Properties predicted by machine learning for real and hypothetical materials (not first-principles results).

With ML-r²SCAN+U, we obtain for hexagonal Ba3Se2WO9 [P63/mmc] (300 K) a κ_L (isotopically pure) of 1.43 W/m·K. Calculations on monoclinic SnTi2O6 [C2/c] with ML-r²SCAN yield an average lattice thermal conductivity κ_L at 300 K without isotope scattering (Boltzmann transport equation, r2SCAN) of 5.9 W/m·K.